| compound | symmetry | case | functional | energy of formation [eV] |
|---|---|---|---|---|
| tetragonal InLi2BS4 | I-4, tetragonal | neutral vacancy on the Li sublattice, Li-rich growth conditions | ML-r2SCAN meta-GGA | 3.73 |
| orthorhombic Al2Sr3Si2 | Immm, orthorhombic | neutral vacancy on the Al sublattice, Al-rich growth conditions | ML-r2SCAN meta-GGA | 1.78 |
| cubic CdPbCs2F6 | Fm-3m, cubic | neutral vacancy on the Pb sublattice, Pb-rich growth conditions | ML-r2SCAN meta-GGA | 5.32 |
| monoclinic LaRaF5 | C2/c, monoclinic | neutral vacancy on the F sublattice, F-rich growth conditions | ML-r2SCAN meta-GGA | 6.39 |
| rhombohedral AuNi6 | R-3m, rhombohedral | neutral vacancy on the Ni sublattice, Ni-rich growth conditions | ML-r2SCAN meta-GGA | 0.99 |
| orthorhombic PbCu4CaSe4S2 | Imm2, orthorhombic | neutral vacancy on the Cu sublattice, Cu-rich growth conditions | ML-r2SCAN meta-GGA | 0.83 |
| hexagonal Co3FeYB | P6/mmm, hexagonal | neutral vacancy on the B sublattice, B-rich growth conditions | ML-r2SCAN meta-GGA | 1.63 |
| tetragonal Rh8Ta8O27 | P-4m2, tetragonal | neutral vacancy on the O sublattice, O-rich growth conditions | ML-r2SCAN meta-GGA | 3.81 |
| orthorhombic AlFe2Ho | Pmma, orthorhombic | neutral vacancy on the Fe sublattice, Fe-rich growth conditions | ML-r2SCAN meta-GGA | 1.55 |
| orthorhombic Zr4BiTe5 | Immm, orthorhombic | neutral vacancy on the Bi sublattice, Bi-rich growth conditions | ML-r2SCAN+rVV10 | 0.89 |
| tetragonal RhHf2 | I4/mmm, tetragonal | neutral vacancy on the Hf sublattice, Hf-rich growth conditions | ML-r2SCAN meta-GGA | 2.96 |
| monoclinic ordered YbCeSe1.5S1.5 | P2/m, monoclinic | neutral vacancy on the Yb sublattice, Yb-rich growth conditions | ML-r2SCAN meta-GGA | 5.42 |
| K2AgPS4 | P-1 | neutral S vacancy, S-rich | ML-r2SCAN+rVV10 | 1.62 |
| SrHfSnS5 | C2/c | neutral Hf vacancy, Hf-rich | ML-r2SCAN+rVV10 | 7.98 |
| YB7 | I-43m | neutral Y vacancy, Y-rich | ML-r2SCAN meta-GGA | 3.99 |
| cubic Mn3ZnCu2O8 | P4332, cubic | neutral vacancy on the O sublattice, O-rich growth conditions | ML-r2SCAN meta-GGA | 3.43 |